Estimates for ideal, clean interfaces

Calculations on P-31m BaSb2O6(10-12) on C2/c CaAl4O7(110) with ML-estimated r2SCAN+rVV10 yield a work of separation W_sep of 2 J/m^2.
Calculations on MnPt(001) [P4/mmm] on Mo(110) [Im-3m] with ML-estimated r2SCAN+rVV10 yield a work of separation W_sep of 4.5 J/m^2.